Machine-learning estimates, not calculations

- corundum (Al2O3), chlorine–tin defect pair (ClO–SnAl): ML-predicted HSE06 binding energy E_b ((Cl(O)–Sn(Al))^× from Cl(O)^• + Sn(Al)′, > 0 is attractive) 0.99 eV
- 4H-SiC, potassium–silicon defect pair (KSi–SiC): surrogate HSE06 binding energy E_b ((K(Si)–Si(C))^× from K(Si)^× + Si(C)^×, > 0 is attractive) 1.65 eV